Rough figures, taken from calculations and perturbed at random

Q: What does approximate HSE give for F on O's site next to a vacancy of Si in Si2N2O (space group Cmc21) (remark: the host may rearrange around F_O–v_Si(+1); the host may rearrange around F_O–v_Si(0))?
A: The (0/+1) thermodynamic transition level below the conduction band edge is 4.02 eV.

Q: What does approximate HSE give for Al on Ga's site next to Li on Ga's site in wurtzite GaN (space group P63mc)?
A: The (−2/−1) thermodynamic transition level below the conduction band edge is 1.26 eV.

Q: What does approximate HSE give for Sr on Hf's site next to interstitial H in HfO2 (space group Pca21) (remark: the host may rearrange around Sr_Hf–H_i(+2); the host may rearrange around Sr_Hf–H_i(+1))?
A: The (+1/+2) thermodynamic transition level below the conduction band edge is 5.75 eV.

Task: estimate the approximate HSE result for Al on B's site next to C on B's site in h-BN (space group P63/mmc).
Answer: (−1/0) thermodynamic transition level below the conduction band edge 0.89 eV

Task: estimate the approximate HSE result for a pair made of an interstitial F atom and a Cl substitutional on C in 4H-SiC.
Answer: (−1/0) thermodynamic transition level below the conduction band edge 0.07 eV

Task: estimate the approximate HSE result for a pair made of an interstitial H atom and a Li substitutional on Be in wurtzite BeO.
Answer: (−2/0) thermodynamic transition level below the conduction band edge 3.88 eV

Q: What does approximate HSE give for a pair made of the N self-interstitial and an interstitial H atom in w-AlN?
A: The (−2/0) thermodynamic transition level below the conduction band edge is 1.14 eV.

Task: estimate the approximate HSE result for a vacant Mg site in magnesium oxide (MgO) (space group #225).
Answer: (+1/+2) thermodynamic transition level below the conduction band edge 6.38 eV

Task: estimate the approximate HSE result for a pair made of a vacant O site and a F substitutional on O in ordered Hf0.5Zr0.5O2 (space group #7) (alloy with ordered site occupancy).
Answer: (+2/+3) thermodynamic transition level below the conduction band edge 2.3 eV

Task: estimate the approximate HSE result for a Ga substitutional on In in cubic In2O3.
Answer: (0/+1) thermodynamic transition level below the conduction band edge 2.62 eV

Task: estimate the approximate HSE result for a pair made of a Re substitutional on W and a C substitutional on S in tungstenite (WS2) (space group #194).
Answer: (−1/0) thermodynamic transition level below the conduction band edge 1.27 eV

Q: What does approximate HSE give for a Sn substitutional on Zn in zincite (ZnO)?
A: The (+1/+2) thermodynamic transition level below the conduction band edge is 0.72 eV.

Task: estimate the approximate HSE result for a pair made of a Ca substitutional on Al and a C substitutional on Al in sapphire (Al2O3) (remark: the host may rearrange around C_Al–Ca_Al(+2)).
Answer: (+1/+2) thermodynamic transition level below the conduction band edge 7.9 eV

Task: estimate the approximate HSE result for a pair made of a vacant Si site and a Sb substitutional on Si in zinc-blende Si0.5Ge0.5 (alloy with ordered site occupancy) (remark: Sb_Si–v_Si(0) can rearrange into a lower defect; Sb_Si–v_Si(-1) can rearrange into a lower defect; Sb_Si–v_Si can rearrange into a lower defect).
Answer: (−1/0) thermodynamic transition level below the conduction band edge 0.77 eV

Task: estimate the approximate HSE result for a pair made of an interstitial Li atom and a C substitutional on O in monoclinic Ga2O3 (remark: the host may rearrange around C_O–Li_i(+3)).
Answer: (+1/+3) thermodynamic transition level below the conduction band edge 2.39 eV

Task: estimate the approximate HSE result for a pair made of an interstitial O atom and substitutional Pt in diamond cubic Si.
Answer: (0/+1) thermodynamic transition level below the conduction band edge 1.31 eV